- ordered Mo0.5W1.5S (P2, no. 3): ML-r²SCAN elastic constant (C13) 61 GPa
- Ba2HfRuSiO3 (P4/nmm): ML-r²SCAN elastic constant (C13) 57 GPa
- InBiCl3 (C2/c, no. 15): ML-r2SCAN+U+rVV10 elastic constant (C13) 13 GPa
- VGaAs (Fdd2): ML-r²SCAN elastic constant (C13) 51 GPa